Estimates only: a machine-learned model predicted what each named method would give, and no value below is a calculation or measurement. Some random noise has been added.

If estimated r2SCAN+rVV10 is used for the La(111)/HfC(001) (rock salt structure) interface after the addition of 1.0e15 atoms/cm² of O (remark: this method has passed no lab check, and failed one on pairs that react), the resulting relaxed work of separation (cost per unit area of detaching the film, with the impurity on the more favourable face) is 1.8 J m-2.
For Cd(0001) on RhSi(001) (FeSi structure) with 0.87 ML of S trapped beneath the film (remark: not checked against measurements), estimated r²SCAN gives the separation energy per unit area (after relaxation, impurity kept on the side that minimizes the energy) as about 0.3 J m-2.
In this work, the relaxed work of separation for the In(101)/RhSi(110) (FeSi structure) interface after the addition of Cl at a dose of 6.5e14 cm^-2 (remark: not checked against measurements) at the estimated r²SCAN level is 0.37 J m-2.
In estimated r2SCAN+rVV10, the work of separation (relaxed separated slabs minus the joined interface, per unit area, with the impurity on its preferred side) associated with In(101) on TaN-terminated Ta2N(-12-11) (ε-Fe2N structure) with S at a coverage of 0.73 ML trapped beneath the film (remark: this method has passed no lab check, and failed one on pairs that react) is about 0.4 J m-2.
In the case of Ca(001) in contact with WC-terminated W2C(110) (ζ-Fe2N structure) across an interface containing F at a coverage of 1.75 ML (remark: this method has passed no lab check, and failed one on pairs that react), the relaxed adhesion energy (work per area to split the interface, minimized over which surface keeps the impurity) from estimated r2SCAN+rVV10 is 2.8 J m-2.
The short answer is that the estimated r2SCAN+rVV10 interfacial work of separation for Pd(001)/W-terminated W2B(001) (CuAl2 structure) with P at a dose of 9.7e14 cm^-2 between film and substrate (remark: this method has passed no lab check, and failed one on pairs that react) is about 3.46 J m-2.
Entry for Sr(111) bonded to Ta-terminated Ta2N(10-11) (ε-Fe2N structure) with 9.4e14 B atoms per square centimetre in between (remark: not checked against measurements): estimated r²SCAN relaxed adhesion energy (work per area to split the interface, minimized over which surface keeps the impurity) = about 2.7 J m-2.
This section concerns the Ag(111)/Ta3N5(110) (pseudobrookite structure) stack with 4.4e14 S atoms per square centimetre between the layers (remark: not checked against measurements), whose work of separation in estimated r²SCAN is about 0.5 J m-2.
According to estimated r2SCAN+rVV10, the work of separation (relaxed, with the impurity staying on whichever surface gives the lower energy) for a film of TiN(001) on YF3(010) (β-YF3 structure) with 0.62 ML of O at the interface (remark: this method failed a lab check: a work of adhesion's change between two substrates) equals about 0.6 J m-2.
For the interface between Ir(111) and TiN(110) (rock salt structure) containing Cr at 0.40 monolayer coverage (remark: this method has passed no lab check, and failed one on pairs that react), estimated r2SCAN+rVV10 gives the relaxed work of adhesion as about 5.3 J m-2.
Evaluating the interfacial work of separation (both surfaces relaxed, impurity retained by the one that binds it more strongly) for an overlayer of Pt(111) on TiO2(110) (rutile structure) with an amount of S equivalent to 1/4 ML at the buried interface (remark: this method failed a lab check: a work of adhesion's change between two substrates) with estimated r2SCAN+rVV10 gives 0.4 J m-2.
The estimated r²SCAN functional places the work of separation for the Re(0001)/Hf-terminated SrHfO3(010) (orthorhombic perovskite structure) interface with 11.0 atoms/nm² of O (remark: not checked against measurements) at 0.9 J m-2.
We report the estimated r²SCAN film-substrate work of separation (including relaxation, with the impurity remaining on the surface where it is more stable) for Co(0001) bonded to SiO2(0001) (quartz structure) with S at a coverage of 1/2 ML in between (remark: not checked against measurements) as 0.0 J m-2.
Using estimated r2SCAN+rVV10, we find that the work of separation (relaxed separated slabs minus the joined interface, per unit area, with the impurity on its preferred side) for the Ag(111)/TiN(110) (rock salt structure) boundary decorated with 9.9e14 atoms/cm² of H (remark: this method has passed no lab check, and failed one on pairs that react) is about 1.07 J m-2.
At the estimated r²SCAN level, the impurity-modified work of separation for the Ta(110)/TiAl-terminated Ti3AlN(001) (antiperovskite structure) boundary decorated with N at 4.5 atoms per nm² (remark: not checked against measurements) is 2.92 J m-2.
The estimated r2SCAN+rVV10 impurity-modified work of separation for an overlayer of Tl(0001) on Ti-terminated Ti2AlN(0001) (211 MAX structure) with Zr at an areal density of 3.0 nm^-2 at the buried interface (remark: this method has passed no lab check, and failed one on pairs that react) is 2.5 J m-2.
Applied to a layer of Pb(111) on a substrate of Ta-terminated Ta2AlC(0001) (211 MAX structure) with 1.29 ML of F sandwiched between them (remark: this method has passed no lab check, and failed one on pairs that react), estimated r2SCAN+rVV10 gives the relaxed work of separation (cost per unit area of detaching the film, with the impurity on the more favourable face) as 0.48 J m-2.
The short answer is that the estimated r²SCAN separation energy per unit area (after relaxation, impurity kept on the side that minimizes the energy) for Ca(111) on N-terminated Ta2N(11-21) (ε-Fe2N structure) with 12.7 atoms of H per square nanometre where the two meet (remark: not checked against measurements) is 0.79 J m-2.
